A fitted model's guesses for real and hypothetical materials (not calculations)

crystal	symmetry	theory	remark	estimated bandgap [eV]
BeLi2O2	#3	ML-HSE	-	7.14
Au5Sr8Y6Zn	#12	ML-HSE	-	0.00
As2AuDy3In6	#2	ML-HSE	4f levels left out	0.00
Br2ClTl	#166	ML-DD-r²SCANH with spin-orbit coupling	-	3.25
TbCuW2O8	P-1	ML-HSE	4f levels left out	2.55
Ag2Br6Np	#162	ML-HSE	-	2.08
BaCoN4Th2	#63	ML-HSE	-	1.22
Ag7Ca7F27Fe3GaO3	#143	ML-HSE	-	2.98
Be5S4Se	#160	ML-HSE06+D3	-	3.46
Sr2Sn	Pnma	ML-HSE06+D3	-	0.52
BeSe2Zn	#122	ML-QSGW	-	4.60
BaMgHf7O16	P1	ML-PBE0	-	6.63
B4C3Ga8	#167	ML-HSE	-	0.00
Bi10Mo3O24	#5	ML-HSE	-	3.72
Sr2Y2S2O3	C2/m	ML-DD-r²SCANH with spin-orbit coupling	-	4.80
Au2F8Sr	#13	ML-HSE	-	4.43